A fitted model's guesses for possibly hypothetical materials (not calculations)

Within ML-DFT (r2SCAN), tetragonal SrPt2InSe [P4/nmm] is found to have a spectral reflectance R(λ) at 633 nm of 50.4 %.
Pd3As [Pm-3m] was studied in ML-DFT (r2SCAN), where its vibrational free energy F_vib at T = 600 K equals -210 meV atom⁻¹.
rhombohedral KCa2(BO3)Cl2 [R32] was studied in ML-r²SCAN + spin-orbit coupling, where its valence-band spin splitting equals 0.11 meV.
tetragonal ScNiGe2 [I4/mmm] was studied in ML-DFT (r2SCAN), where its interband ε2 at 0.5 eV equals 77.